Surrogate-model predictions

With estimated HSE06, we obtain for the nearest-neighbour pair of one F atom in place of a host C atom and B substituting for Si in 4H-SiC (remark: shallow levels aren't counted) a transition level above valence band (+2/+1) of 1.81 eV. With estimated HSE06, we obtain for Se on Si's site next to interstitial Na in diamond cubic Si a binding energy (positive if they attract) (between neutral defects) of 0.57 eV. Calculations on P at a site normally held by Mo and substitutional N on the S site side by side in 2H-MoS2 in P63/mmc with ML-HSE06 yield a binding energy evaluated at the valence band's top of 0.43 eV. With surrogate r2SCAN, we obtain for the interstitial Cu atom [0] in Y2O3 in Ia-3 (bixbyite) a migration barrier of 0.8 eV. With ML-predicted HSE06, we obtain for O on C's site next to interstitial Mn in C in Fd-3m a binding energy with pair and constituents neutral of 5.4 eV. With surrogate HSE06, we obtain for a nearest-neighbor pair of substitutional Sc on the Hf sublattice and Lu on the Hf site in polar orthorhombic HfO2 a binding energy (positive if they attract) (Fermi level at the conduction band's bottom) of -0.15 eV. With ML-HSE06, we obtain for a nearest-neighbor pair of a vacancy on the oxygen site and calcium at a silicon site in α-quartz SiO2 in P3221 a binding energy for all-neutral constituents of 5.56 eV. Calculations on a vacancy left by a missing Se atom immediately neighbouring a single Mn atom replacing Zn in zinc-blende ZnSe in F-43m with ML-predicted HSE06 yield a binding energy associated with Mn_Zn(-1) + v_Se(0) → Mn_Zn–v_Se(-1) of 0.71 eV.